Neural-network predictions for real and hypothetical materials (not first-principles results).

Ge₄Hf₃Ir₄ in Immm, orthorhombic; ML-r2SCAN; longitudinal speed of sound 4.74 km/s
Br₄Cl₁₂Hg₂I₆Sn₃ in P1̄, triclinic; ML-r²SCAN+rVV10; electron effective mass along [001] 0.98 m0
F₈NaSr₂ in Immm, orthorhombic; ML-r2SCAN; vibrational free energy F_vib at T = 1000 K -339 meV/atom
Cu₂Ga₄Zn₃ in C2/m, monoclinic; ML-r2SCAN; electronic density of states at the Fermi level N(EF) 0.271 per eV per atom